Machine-learning estimates, not calculations

Task: estimate the ML-HSE06 result for the first-neighbour pair formed by one Be atom in place of a host Al atom and substitutional Ni on the Al site in α-Al2O3 (R-3c) (remark: shallow levels aren't counted).
Answer: ε(+1/0) − E_V 0.88 eV

Q: What does estimated r2SCAN give for Na_Ga–V_Ga pair with charge -5 in β-Ga2O3?
A: The migration barrier is 1.96 eV.

Task: estimate the estimated HSE06 result for the Mn_i defect directly beside the O_i defect in monoclinic HfO2 (P21/c) (remark: shallow levels aren't counted).
Answer: energy of the 0/-1 transition above the valence band top 3.32 eV

Q: What does estimated HSE06 give for Sn occupying one Si site with the F_Si substitutional defect as its nearest neighbour in diamond cubic Si?
A: The binding energy (positive if they attract) (F_Si(-1) + Sn_Si(0) → F_Si–Sn_Si(-1)) is 0.9 eV.

Q: What does surrogate HSE06 give for a complex of a single Se atom replacing C and one Ti atom in place of a host C atom at nearest-neighbour separation in 4H-SiC (remark: shallow levels aren't counted)?
A: The location of ε(+1/0) above the valence band edge is 2.66 eV.

Task: estimate the ML-predicted HSE06 result for Lu occupying one Sc site directly beside C on the O sublattice in bixbyite Sc2O3.
Answer: binding energy (positive if they attract) (C_O(+1) + Lu_Sc(0) → C_O–Lu_Sc(+1)) 0.14 eV

Q: What does ML-HSE06 give for Hf replacing a Si atom paired with substitutional Li on the Si sublattice in α-quartz SiO2 (P3221)?
A: The neutral-state association energy is 1.72 eV.

Q: What does ML-predicted HSE06 give for a complex of carbon on the gallium site and calcium replacing a gallium atom in ZB GaAs?
A: The binding energy for C_Ga(+1) + Ca_Ga(-1) → C_Ga–Ca_Ga(0) is 0.75 eV.

Task: estimate the estimated HSE06 result for a complex of carbon replacing a zirconium atom and magnesium at a zirconium site in monoclinic ZrO2 (remark: shallow levels aren't counted).
Answer: E(0/-2) − E_VBM 1.7 eV

Q: What does ML-estimated HSE06 give for Zr in place of one Al atom beside O at a N site in w-AlN (remark: shallow levels aren't counted)?
A: The thermodynamic +2/+1 level above the valence band is 3.62 eV.